Properties predicted by machine learning (not first-principles results):

[ML-HSE06] CsBiSnS4 (space group Cc): optical permittivity ε_opt = 5.4